These calculated values have been blurred a little, so none is exact.

[approximate r²SCAN] The most negative segregation energy for Sc in Pd at 900 K is 0.28 eV.
Q: What is the approximate r²SCAN most negative segregation energy for Cu with Te in solid solution (800 K)? A: about -1.34 eV.
In the case of Ir with Y in solid solution (450 K), the most negative segregation energy from approximate r²SCAN is -2.07 eV.
The approximate r²SCAN most negative segregation energy for Al with Br in solid solution (550 K) is -1.89 eV.
Entry for Mo with Pd in solid solution (900 K): approximate r²SCAN most negative segregation energy = about -1.72 eV.
Q: What is the approximate r²SCAN most negative segregation energy for indium in hexagonal close-packed cobalt at 600 K? A: -0.85 eV.
In approximate r²SCAN, the most negative segregation energy associated with Pd with S in solid solution (700 K) is -1.78 eV.
In the case of Pd with Y in solid solution (750 K), the most negative segregation energy from approximate r²SCAN is -0.72 eV.
This section concerns Tc in Ag at 550 K, whose most negative segregation energy in approximate r²SCAN is about 0.1 eV.
